## V<sub>5</sub>B<sub>2</sub>C [I4/mcm]
ML-r²SCAN results
lowest plasma frequency: 3.12 eV

## Mn<sub>2</sub>Au<sub>3</sub>Zn intermetallic [P2/m]
ML-r²SCAN results
lowest plasma frequency: 4.60 eV

## Fe<sub>3</sub>Rh<sub>4</sub>In intermetallic [I4/mmm]
ML-r²SCAN results
lowest plasma frequency: 4.27 eV

## YPtZn<sub>5</sub> intermetallic [P4/mmm]
ML-r²SCAN results
lowest plasma frequency: 5.01 eV

## Sr<sub>14</sub>Ca<sub>2</sub>GaCu<sub>16</sub>Sn<sub>7</sub> [C2/m]
ML-r²SCAN results
lowest plasma frequency: 1.28 eV

## MnPt<sub>14</sub>Cu intermetallic [P4/mmm]
ML-r²SCAN results
lowest plasma frequency: 4.71 eV

## Sr<sub>2</sub>Bi<sub>2</sub>Al intermetallic [Fdd2]
ML-r²SCAN results
lowest plasma frequency: 1.25 eV

## Zn<sub>6</sub>Rh<sub>5</sub>Al<sub>7</sub> intermetallic [P6<sub>3</sub>/mcm]
ML-r²SCAN results
lowest plasma frequency: 2.76 eV

## Ca4Mn2Al8Fe2Ag3 [Pm]
ML-r²SCAN results
lowest plasma frequency: 1.57 eV

## Ta<sub>3</sub>WMo<sub>2</sub> intermetallic [P4/mmm]
ML-r²SCAN results
lowest plasma frequency: 6.71 eV

## FeNi<sub>3</sub>Rh intermetallic [P1]
ML-r²SCAN results
lowest plasma frequency: 4.34 eV

## TiRh3In2 [P-3m1]
ML-r²SCAN results
lowest plasma frequency: 2.59 eV

## niobium chromium phosphide NbCr<sub>2</sub>P [Cmcm]
ML-r²SCAN results
lowest plasma frequency: 1.80 eV

## Ti<sub>2</sub>FeAuPt<sub>2</sub>Ga<sub>2</sub> [P-4m2]
ML-r²SCAN results
lowest plasma frequency: 3.01 eV

## Y3Ag2Mg4 [C2/m]
ML-r²SCAN results
lowest plasma frequency: 2.93 eV

## OSnSb [P6<sub>3</sub>mc]
ML-r2SCAN+rVV10 results
lowest plasma frequency: 1.69 eV

## Ca2IrPd [Amm2]
ML-r²SCAN results
lowest plasma frequency: 2.44 eV

## yttrium scandium gallium phosphide Y<sub>2</sub>ScGaP [Cmme]
ML-r²SCAN results
lowest plasma frequency: 1.59 eV

## Rh<sub>5</sub>Sn intermetallic [Cm]
ML-r²SCAN results
lowest plasma frequency: 3.14 eV

## AuVTeO6 [P-31c]
ML-r²SCAN results
lowest plasma frequency: 0.72 eV

## Rh<sub>2</sub>AlIn intermetallic [P4/mmm]
ML-r²SCAN results
lowest plasma frequency: 4.80 eV

## BaCaIr<sub>6</sub>Pt<sub>4</sub> intermetallic [I4mm]
ML-r²SCAN results
lowest plasma frequency: 1.85 eV

## Y4TiFeRh5 [Cm]
ML-r²SCAN results
lowest plasma frequency: 2.14 eV

## manganese nickel zinc boride (MnNi2ZnB) [Pm]
ML-r²SCAN results
lowest plasma frequency: 2.52 eV

## tantalum tungsten arsenide Ta<sub>8</sub>W<sub>7</sub>As<sub>4</sub> [I4/mmm]
ML-r²SCAN results
lowest plasma frequency: 1.90 eV

## Ti4V2NiPd6Au [P-6]
ML-r²SCAN results
lowest plasma frequency: 1.71 eV

## zirconium copper arsenide ZrCuAs [P6<sub>3</sub>/mmc]
ML-r²SCAN results
lowest plasma frequency: 2.14 eV

## Ni<sub>2</sub>SbZr<sub>3</sub> [P-3m1]
ML-r2SCAN+rVV10 results
lowest plasma frequency: 2.19 eV

## ScMg<sub>2</sub>Ge<sub>2</sub>Zn<sub>2</sub> [R-3m]
ML-r²SCAN results
lowest plasma frequency: 2.86 eV

## Nb<sub>4</sub>V<sub>2</sub>W<sub>3</sub>Au<sub>12</sub> intermetallic [R3m]
ML-r²SCAN results
lowest plasma frequency: 2.24 eV

## Al<sub>6</sub>Co<sub>7</sub>Cu<sub>5</sub>Ir<sub>2</sub> intermetallic [P6/mmm]
ML-r²SCAN results
lowest plasma frequency: 2.64 eV

## calcium nickel germanide CaNi<sub>2</sub>Ge [Cm]
ML-r²SCAN results
lowest plasma frequency: 1.95 eV